# Approximate values from a learned model for real and hypothetical materials (not first-principles results)

ML-DFT (r2SCAN) gives the Mo–Cu antisite pair in MoCu₃ in P6₃/mmc (charge: 0) a total energy change on exchanging the positions of two nearby atoms of 1.40 eV. ML-r²SCAN+U predicts that the Ni–W antisite pair in Ca₂NiWO₆ in Fm3̄m (charge: 0) has a total energy change on exchanging the positions of two nearby atoms of 3.19 eV. ML-DFT (r2SCAN) gives the Ni–Si antisite pair in Ba₂NiSi₃ in P6̄2m (charge: 0) a total energy change on exchanging the positions of two nearby atoms of 1.63 eV. ML-DFT (r2SCAN) predicts that the Ca–Si antisite pair in Ca₂SiO₄ in Pnma (charge: 0) has a total energy change on exchanging the positions of two nearby atoms of 4.67 eV.